Crystal, Symmetry, Theory, vt [km s⁻¹]
C8H14CuN4O6, P21, ML-r²SCAN+rVV10, 2.20